ML estimates for real and hypothetical materials:

According to ML-r2SCAN+rVV10, BaSb₂O₆(101̄1) on a Ta₂C(0001) substrate (remark: this method failed a lab check) has a W_sep of 4.17 J m⁻².

At the ML-r2SCAN+rVV10 level, 53.3In₂O₃–33.3SnO₂–13.3Ga₂O₃ glass (mol%) (remark: a learned potential made the glass) shows a Young's modulus of elasticity of 114 GPa.

At the ML-r2SCAN+rVV10 level, a bilayer of Nb₂AgS₄ (remark: this method failed a lab check) shows a work of separation W_sep of 0.406 J m⁻².

At the ML-HSE06 hybrid DFT level, Mg₂WN₃ [C2/c, No. 15] shows an estimated energy band gap of 0.54 eV.

According to ML-r2SCAN+rVV10 with HSE06 band edges, the CaO(100)/BiI₃(011̄2) heterointerface has an E_v(film) - E_v(substrate) of 0.49 eV.

At the ML-r2SCAN meta-GGA level, La₃Mg₁₄Ag₄Rh₃ [Cmmm, No. 65] shows an estimated energy band gap of 0.00 eV.

At the ML-r2SCAN meta-GGA level, crystalline Mo3Ga on amorphous ZrO2 with 2 O/nm² between them (remark: a learned potential made the glass; this method failed a lab check) shows an effective workfunction Φ_eff of 4.15 eV.

According to ML-r2SCAN with HSE06 band edges, aluminum replacing titanium in ZrTiO₄ [P2/c, No. 13] (Δμ at the growth limit of lowest defect ΔH_f) (remark: further charges may be stable) has a defect formation energy with E_F halfway between the VBM and CBM of 0.33 eV.